# Machine-learning estimates for known or invented materials (not first-principles results)

When rhombohedral K2SrMo2O8 (R-3m) is calculated with ML-HSE06, the electronic part of the relative permittivity (ε_el) is 2.9.

When monoclinic Cs2SrP2O7 (C2/c) is calculated with ML-HSE06, the electronic part of the relative permittivity (ε_el) is 2.5.

When triclinic NbV3O10 (P-1) is calculated with ML-r2SCAN, the electronic dielectric permittivity ε_el (r2SCAN meta-GGA) is 5.8.

We ran ML-r2SCANh on tetragonal BaAu3GaS4 (P4/nmm) and found that its electronic part of the relative permittivity (ε_el) is 6.0.